Surrogate-model predictions

formula & space group & system & theory & result \\
\hline
alpha-Al2O3 & R-3c & Fe on Al's site next to interstitial Mn & estimated HSE06 & association energy (Fe$_{Al}$ (q = 0) + Mn$_{i}$ (q = +2) → (Fe$_{Al}$–Mn$_{i}$) (q = +2), isolated defects minus complex) 0.54 eV \\
4H-SiC & P63mc & Be on C's site next to Sc on Si's site & estimated HSE06 & association energy (Be$_{C}$ (q = -1) + Sc$_{Si}$ (q = -1) → (Be$_{C}$–Sc$_{Si}$) (q = -2), isolated defects minus complex) -0.08 eV \\